Estimates for ideal, clean interfaces

[ML-predicted r2SCAN+rVV10] hexagonal Re(0001) deposited on palmierite-type Ba₃P₂O₈(0001) (remark: this method failed a lab check: work of separation): work of separation W_sep = 0.61 J/m²
[ML-predicted r2SCAN+rVV10] tetragonal Cr₅B₃(001) deposited on tetragonal Ga₂AsP(001) [zincblende (100)] (remark: this method failed a lab check: work of separation): work of separation W_sep = 4.12 J/m²
[ML-predicted r2SCAN+rVV10] hexagonal Ta₂AlC(0001) deposited on fluorite-type PtIn₂(110): work of separation W_sep = 3.64 J/m²
[ML-predicted r2SCAN+rVV10] orthorhombic TiGe₂(010) deposited on antifluorite Mg₂Si(111) (remark: this method failed a lab check: work of separation): work of separation W_sep = 1.03 J/m²
[ML-predicted r2SCAN+rVV10] hexagonal TaB₂(10-11) deposited on trigonal MgBe₂N₂(0001) (remark: this method failed a lab check: work of separation): work of separation W_sep = 0.73 J/m²
[ML-predicted r2SCAN+rVV10] hexagonal Zn(0001) deposited on monoclinic Pt₅Se₄(001): work of separation W_sep = 1.25 J/m²
[ML-predicted r2SCAN+rVV10] Fm-3m ErSb(100) on Pmmn TaNi3(010): work of separation W_sep = 3.33 J/m²
[ML-predicted r2SCAN+rVV10] Cmcm ZrSi(010) on Pm-3m CsPbF3(100) (remark: this method failed a lab check: work of separation): work of separation W_sep = 0.71 J/m²
[ML-predicted r2SCAN+rVV10] cubic SrHg(100) deposited on tetragonal CuGaSe₂(110) (remark: this method failed a lab check: work of separation): work of separation W_sep = 1.74 J/m²
[ML-predicted r2SCAN+rVV10] rhombohedral RbErO₂(0001) deposited on cubic InAs(111)A: work of separation W_sep = 0.29 J/m²
[ML-predicted r2SCAN+rVV10] trigonal ZrS₂(0001) deposited on tetragonal SrS₂(100): work of separation W_sep = 0.39 J/m²
[ML-predicted r2SCAN+rVV10] orthorhombic ZrSi(010) deposited on cubic YIr₂(100): work of separation W_sep = 4.27 J/m²
[ML-predicted r2SCAN+rVV10] C15 LuIr₂(111) deposited on cubic SrMg(111): work of separation W_sep = 2.87 J/m²
[ML-predicted r2SCAN+rVV10] hexagonal Mo₂GaC(0001) deposited on hexagonal Tc(0001): work of separation W_sep = 5.54 J/m²
[ML-predicted r2SCAN+rVV10] orthorhombic Bi₂TeO₅(100) deposited on rhombohedral Cs₂O(10-14): work of separation W_sep = 0.41 J/m²
[ML-predicted r2SCAN+rVV10] cubic SrTl(100) deposited on orthorhombic LaYO₃(100) (remark: this method failed a lab check: work of separation): work of separation W_sep = 0.91 J/m²
[ML-predicted r2SCAN+rVV10] orthorhombic YGe(111) deposited on cubic SrF₂(111) (remark: this method failed a lab check: work of separation): work of separation W_sep = 0.76 J/m²
[ML-predicted r2SCAN+rVV10] cubic GaSb(100) deposited on tetragonal CaHCl(001): work of separation W_sep = 0.18 J/m²
[ML-predicted r2SCAN+rVV10] L12 NbRh₃(110) deposited on L21 Co₂FeAl(110): work of separation W_sep = 4.57 J/m²
[ML-predicted r2SCAN+rVV10] interface between Pd(111) and Mo₂C(110) (remark: this method has passed no lab check, and failed one on pairs that react): work of separation W_sep = 4.21 J/m²
[ML-predicted r2SCAN+rVV10] interface between Cr(110) and MgWO₄(−111) (remark: this method failed a lab check: a work of adhesion's change between two substrates): work of separation W_sep = 1.86 J/m²
[ML-predicted r2SCAN+rVV10] body-centered tetragonal In(001) deposited on TiSi₂(010) [Cmcm]: work of separation W_sep = 1.9 J/m²
[ML-predicted r2SCAN+rVV10] tetragonal FePt(100) deposited on hexagonal LaZn₅(0001): work of separation W_sep = 3.38 J/m²
[ML-predicted r2SCAN+rVV10] cubic HfRu(110) deposited on cubic CoSi(110): work of separation W_sep = 4.21 J/m²
[ML-predicted r2SCAN+rVV10] fcc Au(100) deposited on cubic antiperovskite Ca₃PN(100) (remark: this method failed a lab check: work of separation): work of separation W_sep = 1.85 J/m²
[ML-predicted r2SCAN+rVV10] rhombohedral BaSnF₆(10-10) deposited on orthorhombic perovskite NaMgF₃(101): work of separation W_sep = 0.64 J/m²
[ML-predicted r2SCAN+rVV10] orthorhombic PdF₄(010) deposited on trigonal BaSb₂O₆(11-20): work of separation W_sep = 1.53 J/m²
[ML-predicted r2SCAN+rVV10] Pmmn Cu3Al(001) on P4bm Ba2TiSi2O8(100) (remark: this method failed a lab check: work of separation): work of separation W_sep = 1.05 J/m²
[ML-predicted r2SCAN+rVV10] AlB2-type YbSi₂(11-21) deposited on cubic Fe(100): work of separation W_sep = 4 J/m²
[ML-predicted r2SCAN+rVV10] R-3m Bi(01-15) on P3221 SiO2(01-11) (remark: this method failed a lab check: work of separation): work of separation W_sep = 0.44 J/m²
[ML-predicted r2SCAN+rVV10] α-Mg₃Sb₂(10-11) deposited on orthorhombic TaVO₅(100): work of separation W_sep = 0.66 J/m²
[ML-predicted r2SCAN+rVV10] monoclinic Ni₃Sn₄(100) deposited on orthorhombic Pd₇Se₄(010): work of separation W_sep = 2.79 J/m²